P₆Ti₅ in C2/m by ML-DFT (r2SCAN) => total solar absorptance of an opaque surface 49.9 %
Al₃Mg₂RhSr₂ in P4/mmm by ML-DFT (r2SCAN) => total solar absorptance of an opaque surface 45.1 %
NbMo2Ni in P4/mmm by ML-DFT (r2SCAN) => total solar absorptance of an opaque surface 32.7 %
In₃Ni₂Y₃ in C2/m by ML-DFT (r2SCAN) => total solar absorptance of an opaque surface 42.8 %
Mn2Rh3Ir3 in P-6m2 by ML-DFT (r2SCAN) => total solar absorptance of an opaque surface 29.0 %
AlNiTm in P-62m by ML-DFT (r2SCAN) => total solar absorptance of an opaque surface 40.5 %
VTaRu6 in P-6m2 by ML-DFT (r2SCAN) => total solar absorptance of an opaque surface 31.9 %
Cu₅Ge in R32 by ML-DFT (r2SCAN) => total solar absorptance of an opaque surface 26.4 %
Si5TeMo2Rh in C2/m by ML-r2SCAN+rVV10 => total solar absorptance of an opaque surface 54.6 %
Ba16YCu7Sn8 in Cmmm by ML-DFT (r2SCAN) => total solar absorptance of an opaque surface 53.2 %
ordered Mg₀.₅Zn₀.₅Pt₃ in P4/mmm by ML-DFT (r2SCAN) => total solar absorptance of an opaque surface 30.7 %
AlPTi₄ in I422 by ML-DFT (r2SCAN) => total solar absorptance of an opaque surface 43.8 %
Be₂NSnY in P4/mmm by ML-DFT (r2SCAN) => total solar absorptance of an opaque surface 52.3 %
Ba₂PdPt₃Si₄ in P-4m2 by ML-DFT (r2SCAN) => total solar absorptance of an opaque surface 38.2 %
C₃Mo₄Sb in R-3m by ML-DFT (r2SCAN) => total solar absorptance of an opaque surface 36.8 %
CaInPdRh in P6₃/mmc by ML-DFT (r2SCAN) => total solar absorptance of an opaque surface 39.0 %
Y4PdIn3 in P4/mmm by ML-DFT (r2SCAN) => total solar absorptance of an opaque surface 43.2 %
Al₆Pd₅Rh in P3m1 by ML-DFT (r2SCAN) => total solar absorptance of an opaque surface 31.7 %
Al₂CaPt₄Y in R-3 by ML-DFT (r2SCAN) => total solar absorptance of an opaque surface 36.6 %
AgAuSe₂ in P2₁/c by ML-DFT (r2SCAN) => total solar absorptance of an opaque surface 54.2 %
C₈SiTi₅V₈ in P-1 by ML-DFT (r2SCAN) => total solar absorptance of an opaque surface 44.5 %
TaW8Mo3 in C2/m by ML-DFT (r2SCAN) => total solar absorptance of an opaque surface 36.9 %
Al₆B₂₄BaW₂₄ in P-42m by ML-DFT (r2SCAN) => total solar absorptance of an opaque surface 44.5 %
C₃Hf₃₀In₅N₂ in R-3m by ML-DFT (r2SCAN) => total solar absorptance of an opaque surface 44.9 %